R-3m GeSb2Te4(0001) on P21/c As2S3(010)
functional: ML-r2SCAN+rVV10 with HSE06 band edges
valence band offset E$_v$(film) − E$_v$(substrate): 1.57 eV

Pm-3m BaZrO3(100) on Pmc21 ScAlN2(010) [wurtzite (10-10)]
functional: ML-r2SCAN+rVV10 with HSE06 band edges
valence band offset E$_v$(film) − E$_v$(substrate): -1.51 eV

cubic CdS (110)/monoclinic Ga$_2$O$_3$ (100) interface
functional: ML-r2SCAN+rVV10 with HSE06 band edges
valence band offset E$_v$(film) − E$_v$(substrate): 1.62 eV

orthorhombic Sr$_2$Si (100)/rhombohedral Ba$_2$NF (10$\bar{1}$4) interface
functional: ML-r2SCAN+rVV10 with HSE06 band edges
valence band offset E$_v$(film) − E$_v$(substrate): 1.19 eV

cubic C (110)/hexagonal MoTe$_2$ (0001) interface
functional: ML-r2SCAN+rVV10 with HSE06 band edges
valence band offset E$_v$(film) − E$_v$(substrate): -1.27 eV

orthorhombic BiCuS$_2$ (001)/cubic Cu$_2$O (110) interface
functional: ML-r2SCAN+rVV10 with HSE06 band edges
valence band offset E$_v$(film) − E$_v$(substrate): -0.49 eV

tetragonal Cu$_2$CdSnS$_4$ (001)/hexagonal AlN (10$\bar{1}$0) interface
functional: ML-r2SCAN+rVV10 with HSE06 band edges
valence band offset E$_v$(film) − E$_v$(substrate): 1.30 eV

cubic HfO$_2$ (111)/InSe (0001) [P6$_3$/mmc] interface
functional: ML-r2SCAN+rVV10 with HSE06 band edges
valence band offset E$_v$(film) − E$_v$(substrate): -2.01 eV

Fd-3m La2Zr2O7(110) on F-43m BN(110)
functional: ML-r2SCAN+rVV10 with HSE06 band edges
valence band offset E$_v$(film) − E$_v$(substrate): -0.81 eV

cubic NaF (100)/trigonal SrMg$_2$N$_2$ (0001) interface
functional: ML-r2SCAN+rVV10 with HSE06 band edges
valence band offset E$_v$(film) − E$_v$(substrate): -5.81 eV

orthorhombic Li$_3$PO$_4$ (101)/orthorhombic DyCl$_3$ (010) interface
functional: ML-r2SCAN+rVV10 with HSE06 band edges
remark: 4f levels left out
valence band offset E$_v$(film) − E$_v$(substrate): 0.90 eV

tetragonal BaTiO$_3$ (100)/orthorhombic ZnGeN$_2$ (010) interface
functional: ML-r2SCAN+rVV10 with HSE06 band edges
valence band offset E$_v$(film) − E$_v$(substrate): -0.79 eV

tetragonal CdZnTe$_2$ (100) [zincblende (110)]/cubic BaSnO$_3$ (100) interface
functional: ML-r2SCAN+rVV10 with HSE06 band edges
valence band offset E$_v$(film) − E$_v$(substrate): 2.41 eV

monoclinic B$_4$C (010)/tetragonal BaO$_2$ (001) interface
functional: ML-r2SCAN+rVV10 with HSE06 band edges
valence band offset E$_v$(film) − E$_v$(substrate): 0.25 eV

trigonal Hf$_2$N$_2$S (01$\bar{1}$1)/orthorhombic LaYO$_3$ (100) interface
functional: ML-r2SCAN+rVV10 with HSE06 band edges
valence band offset E$_v$(film) − E$_v$(substrate): 2.37 eV

cubic Mg$_2$Si (110)/tetragonal MgF$_2$ (100) interface
functional: ML-r2SCAN+rVV10 with HSE06 band edges
valence band offset E$_v$(film) − E$_v$(substrate): 7.04 eV

I4/mmm Sm2O2Te(103) on P63mc ZnS(0001)B [4H polytype], fit 3
functional: ML-r2SCAN+rVV10 with HSE06 band edges
remark: 4f levels left out
valence band offset E$_v$(film) − E$_v$(substrate): 1.37 eV

trigonal Nd$_2$O$_2$Se (01$\bar{1}$1)/tetragonal Cu$_2$ZnSnS$_4$ (001) interface, coincidence cell 2
functional: ML-r2SCAN+rVV10 with HSE06 band edges
remark: 4f levels left out
valence band offset E$_v$(film) − E$_v$(substrate): -0.45 eV

rhombohedral BaSiF$_6$ (11$\bar{2}$0)/tetragonal SrHCl (001) interface
functional: ML-r2SCAN+rVV10 with HSE06 band edges
valence band offset E$_v$(film) − E$_v$(substrate): -3.92 eV

Fd-3m ZnFe2O4(100) on P2/c ScTaO4(11-1)
functional: ML-r2SCAN+rVV10 with HSE06 band edges
valence band offset E$_v$(film) − E$_v$(substrate): 0.90 eV

tetragonal KAgO (101)/trigonal Ge$_3$N$_4$ (10$\bar{1}$0) interface
functional: ML-r2SCAN+rVV10 with HSE06 band edges
valence band offset E$_v$(film) − E$_v$(substrate): -0.03 eV

cubic SiC$_2$N$_4$ (110)/orthorhombic Sc$_2$Te$_3$ (001) interface
functional: ML-r2SCAN+rVV10 with HSE06 band edges
valence band offset E$_v$(film) − E$_v$(substrate): -2.63 eV

cubic Bi$_4$Ge$_3$O$_{12}$ (100)/SnSe (010) [Cmcm] interface
functional: ML-r2SCAN+rVV10 with HSE06 band edges
valence band offset E$_v$(film) − E$_v$(substrate): -3.06 eV

cubic MgO (100)/rhombohedral RbDyO$_2$ (10$\bar{1}$4) interface
functional: ML-r2SCAN+rVV10 with HSE06 band edges
remark: 4f levels left out
valence band offset E$_v$(film) − E$_v$(substrate): -0.24 eV

cubic BaF$_2$ (110)/cubic ZnSe (110) interface
functional: ML-r2SCAN+rVV10 with HSE06 band edges
valence band offset E$_v$(film) − E$_v$(substrate): -4.27 eV

trigonal SrZn$_2$P$_2$ (0001)/orthorhombic BaGeO$_3$ (001) interface
functional: ML-r2SCAN+rVV10 with HSE06 band edges
valence band offset E$_v$(film) − E$_v$(substrate): 3.72 eV

Pm-3m SrTiO3(110) on Im-3 CoSb3(110)
functional: ML-r2SCAN+rVV10 with HSE06 band edges
valence band offset E$_v$(film) − E$_v$(substrate): -3.00 eV

cubic ThO$_2$ (110)/orthorhombic LaYO$_3$ (100) interface
functional: ML-r2SCAN+rVV10 with HSE06 band edges
valence band offset E$_v$(film) − E$_v$(substrate): -0.16 eV

orthorhombic Ag$_2$BaSnS$_4$ (001)/orthorhombic Ca$_3$SiO (100) interface
functional: ML-r2SCAN+rVV10 with HSE06 band edges
valence band offset E$_v$(film) − E$_v$(substrate): -1.05 eV

orthorhombic PtO$_2$ (100)/cubic BAs (100) interface
functional: ML-r2SCAN+rVV10 with HSE06 band edges
valence band offset E$_v$(film) − E$_v$(substrate): -0.83 eV

P-3m1 MgBr2(0001) on R-3c LaAlO3(01-12)
functional: ML-r2SCAN+rVV10 with HSE06 band edges
valence band offset E$_v$(film) − E$_v$(substrate): -2.55 eV

R-3m RbLuO2(0001) on F-43m GaP(100)
functional: ML-r2SCAN+rVV10 with HSE06 band edges
valence band offset E$_v$(film) − E$_v$(substrate): 0.86 eV